Estimated by a model fitted to DFT

hexagonal Hf2S(10-12) on δ-Ni2Si(100) was studied in ML-predicted r2SCAN+rVV10, where its interfacial work of separation equals 4.14 J/m².
Within ML-predicted r2SCAN+rVV10, orthorhombic CoB(001) on hexagonal NiAs(10-11) is found to have an interfacial work of separation of 3.26 J/m².
W(110) on top of Ti-terminated 211 MAX-type Ti2AlN(0001) was studied in ML-predicted r2SCAN+rVV10 (remark: this method has passed no lab check, and failed one on pairs that react), where its interfacial work of separation equals 6.2 J/m².
Within ML-predicted r2SCAN+rVV10, CsCl-type YbIn(111) on cubic YMg(110) is found to have an interfacial work of separation of 1.92 J/m².
Within ML-predicted r2SCAN+rVV10, tetragonal CuAlSe2(110) on trigonal BaMg2P2(0001) is found to have an interfacial work of separation of 0.83 J/m².
marcasite-type CuSe2(101) on tetragonal CoPt(101) was studied in ML-predicted r2SCAN+rVV10, where its interfacial work of separation equals 2.11 J/m².
Within ML-predicted r2SCAN+rVV10, Fm-3m Ac(110) on I-42d ZnGeAs2(101) (remark: this method failed a lab check: work of separation) is found to have an interfacial work of separation of 2.06 J/m².
cubic PrB6(111) on hexagonal perovskite Ba5Nb4O15(0001) was studied in ML-predicted r2SCAN+rVV10 (remark: this method failed a lab check: work of separation), where its interfacial work of separation equals 0.95 J/m².
Ni(111) on CaCO3(10−14) (calcite structure) was studied in ML-predicted r2SCAN+rVV10 (remark: this method failed a lab check: a work of adhesion's change between two substrates), where its interfacial work of separation equals 0.87 J/m².
Within ML-predicted r2SCAN+rVV10, hexagonal Tb(0001) on NaCl-type TbTe(100) is found to have an interfacial work of separation of 1.31 J/m².
Within ML-predicted r2SCAN+rVV10, orthorhombic Ru5Si3(010) on cubic YB12(100) is found to have an interfacial work of separation of 4.53 J/m².
Within ML-predicted r2SCAN+rVV10, P6/mmm SrAg5(0001) on P-3m1 Sb2Te(0001) is found to have an interfacial work of separation of 1.02 J/m².
cubic YMg(100) on tetragonal YSi2(103) was studied in ML-predicted r2SCAN+rVV10, where its interfacial work of separation equals 2.59 J/m².
Within ML-predicted r2SCAN+rVV10, orthorhombic Pd3Te2(110) on orthorhombic YF3(101) (remark: this method failed a lab check: work of separation) is found to have an interfacial work of separation of 0.47 J/m².
orthorhombic CuTe(001) on 1T-PdTe2(0001) was studied in ML-predicted r2SCAN+rVV10, where its interfacial work of separation equals 0.35 J/m².
Au(001) on top of TiAl-terminated antiperovskite-type Ti3AlC(111) was studied in ML-predicted r2SCAN+rVV10 (remark: this method has passed no lab check, and failed one on pairs that react), where its interfacial work of separation equals 3.92 J/m².
Within ML-predicted r2SCAN+rVV10, CsCl-type TbZn(110) on fcc Pt(111) is found to have an interfacial work of separation of 4.45 J/m².
cubic LaNi2(111) on rhombohedral Sr3P2O8(0001) was studied in ML-predicted r2SCAN+rVV10 (remark: this method failed a lab check: work of separation), where its interfacial work of separation equals 1.25 J/m².
I4/mcm Ta2B(101) on Cmc21 MoP2(111) was studied in ML-predicted r2SCAN+rVV10, where its interfacial work of separation equals 4.07 J/m².
CuAu(101) on top of MnP-type NiGe(011) was studied in ML-predicted r2SCAN+rVV10 (remark: this method has passed no lab check, and failed one on pairs that react), where its interfacial work of separation equals 2.05 J/m².
cubic LaTe(100) on cubic Mo3Ge(100) was studied in ML-predicted r2SCAN+rVV10, where its interfacial work of separation equals 1.97 J/m².
hexagonal AuSn(10-10) on monoclinic BiO2(100) was studied in ML-predicted r2SCAN+rVV10 (remark: this method failed a lab check: work of separation), where its interfacial work of separation equals 1.77 J/m².
trigonal HfS2(0001) on orthorhombic Sr2PdO3(001) was studied in ML-predicted r2SCAN+rVV10, where its interfacial work of separation equals 0.58 J/m².
CsCl-type ThTe(110) on cubic Ar(110) was studied in ML-predicted r2SCAN+rVV10 (remark: this method failed a lab check: work of separation), where its interfacial work of separation equals 0.17 J/m².
Within ML-predicted r2SCAN+rVV10, cubic Ba3SnO(111) on body-centered tetragonal In(101) is found to have an interfacial work of separation of 1.39 J/m².
hexagonal Zr(0001) on tetragonal AgAlS2(101) was studied in ML-predicted r2SCAN+rVV10 (remark: this method failed a lab check: work of separation), where its interfacial work of separation equals 2.53 J/m².
Within ML-predicted r2SCAN+rVV10, TiN(001) on Si3N4(0001) (β-silicon nitride structure) (remark: this method failed its lab check) is found to have an interfacial work of separation of 1.7 J/m².
Within ML-predicted r2SCAN+rVV10, rhombohedral NaInSe2(10-14) on orthorhombic SrHfO3(101) is found to have an interfacial work of separation of 1.02 J/m².
Fm-3m DyH2(111) on P63/mmc Ti(0001) was studied in ML-predicted r2SCAN+rVV10, where its interfacial work of separation equals 2.5 J/m².
tetragonal Ta3B2(110) on tetragonal Hf2Ge(101) was studied in ML-predicted r2SCAN+rVV10, where its interfacial work of separation equals 4.36 J/m².
tetragonal TiAl(101) on fluorite ThO2(110) was studied in ML-predicted r2SCAN+rVV10 (remark: this method failed a lab check: work of separation), where its interfacial work of separation equals 1.17 J/m².
Within ML-predicted r2SCAN+rVV10, Mn5Si3-type Y5Si3(0001) on hexagonal Tc(0001) is found to have an interfacial work of separation of 3.52 J/m².